Crystal	Theory	Remark	Estimated band gap energy by the Tauc method [eV]
a-Pb₀.₉₁La₀.₀₆Si₀.₀₃O₁.₀₆	ML-r2SCAN with HSE06's shift	a learned potential made the glass; this method failed a lab check	2.6
amorphous Ta67Zr20Al8Si5 oxide	ML-r2SCAN with HSE06's shift	a learned potential made the glass; this method failed a lab check	4.8
a-Ge₀.₂₉Si₀.₀₉Se₀.₁₉S₀.₄₃	ML-r2SCAN with HSE06's shift	a learned potential made the glass; this method failed a lab check	1.8
a-Hf₀.₇₃Sr₀.₁₄Lu₀.₁₃O₁.₇₉₅	ML-r2SCAN with HSE06's shift	a learned potential made the glass; this method failed a lab check	5.5
amorphous Ti68Si19Ca13 oxynitride with 17% N	ML-r2SCAN with HSE06's shift	a learned potential made the glass; this method failed a lab check	3.6
a-Ge₀.₃₉Ca₀.₃₇Nb₀.₂₄O₁.₇₅	ML-r2SCAN with HSE06's shift	a learned potential made the glass; this method failed a lab check	4.7
a-Hf₀.₄₄Ta₀.₃₂Si₀.₂₄O₂.₁₆	ML-r2SCAN with HSE06's shift	a learned potential made the glass; this method failed a lab check	5.1
amorphous hafnium barium silicon lanthanum oxynitride (Ba/(Hf+Ba+Si+La) = 0.35, Si/(Hf+Ba+Si+La) = 0.15, La/(Hf+Ba+Si+La) = 0.07, N/(N+O) = 0.29)	ML-r2SCAN with HSE06's shift	a learned potential made the glass; this method failed a lab check	3.7